This document contains no calculations or measurements, only machine-learned estimates of what each named method would give. Some random noise has been added.

As for one Ru atom in an interstitial position bound to a vacancy whose nearest neighbours include two In in germanium, the neutral-interstitial binding energy with ML-estimated HSE06 comes out at 2.1 eV.
Evaluating the segregation energy (final minus initial energy as the dopant leaves the semiconductor interior for the best interface site) for interstitial Co at the boundary between Si(001) and a film of NbCo2Ga (remark: an idealized interface) with ML-estimated r2SCAN gives about -2.3 eV.
The dopant segregation energy (best interface site relative to the semiconductor interior, negative if the interface is preferred) that ML-estimated r2SCAN assigns to an interstitial Zn atom at the junction of ZrGe and Si(001) (remark: an idealized interface) is -2.8 eV.
The ML-estimated HSE06 result for the neutral complex binding energy of the Be_W substitutional defect next to one C atom adsorbed on the sheet in monolayer WSe2 is 2.6 eV.
Using ML-estimated HSE06, we find that the attachment energy (one extra neutral interstitial joining a neutral cluster, positive if bound) for Ge containing the Cu_i defect attached to the vacancy-centred PV cluster is 3.7 eV.
If ML-estimated r2SCAN is used for a film of Cu(111) on MnP-type NiGe(111) with H at a dose of 9.8e14 cm^-2 at the interface (remark: not checked against measurements), the resulting relaxed film-substrate work of separation is 0.9 J/m².
Using ML-estimated r2SCAN, we find that the segregation energy (minimum dopant energy over interface sites minus its energy within the semiconductor) for a single B interstitial at the buried interface of Al (fcc)-covered Si(111) (remark: an idealized interface) is -3.2 eV.
